formula & symmetry & system & method & remark & result \\
\hline
Tm2O2Se & P-3m1 & - & ML-r²SCAN & - & bulk modulus B_0 129 GPa \\
rhodium on an a-ZrO2 substrate & - & - & ML-r²SCAN & a learned potential made the glass; this method failed a lab check & effective work function 4.76 eV \\
film of cubic lanthanum dihydride (110) on orthorhombic gadolinium aluminate (110) & - & - & ML-r2SCAN+rVV10 with HSE06 band edges & this method failed a lab check; 4f levels left out & electron barrier height 2.03 eV \\
hexagonal C40 TiSi2(20-21) & - & - & ML-r²SCAN & - & ΔE_O* (r2SCAN) -1.91 eV \\
Ag1 Au5(001) & Cmmm, No. 65 & - & ML-r²SCAN & - & workfunction 4.95 eV \\
NiZrF6 & R-3 & - & ML-r2SCAN+U and HSE06 & - & optical dielectric constant 2.19 \\
Ag2 Ba1 Cl2 Sr1 Te2 & P4mm, No. 99 & Ba_Sr, optimal growth conditions for forming the defect & ML-r2SCAN with HSE06 band edges & further charges may be stable & E_form (E_F at midgap) 0.05 eV \\
F6 Fr2 Na1 Rb3 & C2/m, No. 12 & - & ML-r²SCAN & - & effective mass of electrons 0.44 mₑ \\
niobium monoboride/aluminum nitride (000-1) metal-semiconductor junction & - & - & ML-r2SCAN with HSE06 band edges & this method failed a lab check & electron barrier height 1.98 eV \\
Gd2 O11 Po4 & C2/c, No. 15 & - & ML-r²SCAN & - & enthalpy of formation -1.86 eV atom⁻¹ \\
Ga1 In1 O5 Zn2 & P63/mmc, No. 194 & - & ML-r²SCAN & without LO-TO splitting & highest Γ-point phonon frequency 678 cm⁻¹ \\
Cu1 Eu1 O8 W2 & C2/c, No. 15 & - & ML-HSE & - & predicted band gap 0.84 eV \\
Ge6 Si1 Sn1 & I-42m, No. 121 & - & ML-r²SCAN & - & enthalpy of formation 0.05 eV atom⁻¹ \\
Cu9 Rh8 Zn3 Zr3 & P-421m, No. 113 & - & ML-r²SCAN & - & bulk modulus B_0 181 GPa \\
1L-SnSe2 on a Ti3C2Cl2 electrode & - & - & ML-r2SCAN+rVV10 & - & unrelaxed separation energy per unit area 0.23 J m⁻² \\
In4AsP3 & P63mc & interstitial Fe & an ML model of the study of a defect (r2SCAN+rVV10, against HSE06's band edges) & further charges may be stable & ΔE_f of the defect at midgap under optimal growth conditions for its formation 2.17 eV \\
Ge2 O8 Ra2 Ti1 & I41/a, No. 88 & - & ML-HSE & - & predicted band gap 5.41 eV \\
Ba3YLaS6 & R-3c & (11-20) surface, from the bulk band edges & ML-HSE & - & IP 4.64 eV \\
Ge2 Hf3 O4 Zr1 & Fmm2, No. 42 & - & ML-r²SCAN & - & predicted band gap 0.00 eV \\
amorphous La0.51Si0.49O1.25N0.33 & - & - & ML-r²SCAN & a learned potential made the glass & predicted E_g including tail states 3.42 eV \\
junction between AlAs0.3125Sb0.6875 and In0.25Al0.75As0.25Sb0.75 on In0.875Al0.125As(001) & - & - & ML-HSE06+SOC & this method failed a lab check & band offset CBM(second layer) − CBM(first layer) 0.15 eV \\
Ag1 F1 Nb2 O6 Sr1 & I-4m2, No. 119 & - & ML-r²SCAN & - & effective mass of electrons 0.60 mₑ \\
Ag2 Li1 Se2 Ta1 Te2 & Cmm2, No. 35 & - & ML-HSE & - & predicted band gap 2.14 eV \\
film of cubic hafnium oxide (111) on monoclinic magnesium metavanadate (001) & - & - & ML-r2SCAN+rVV10 with HSE06 band edges & - & band offset VBM(film) − VBM(substrate) 0.52 eV \\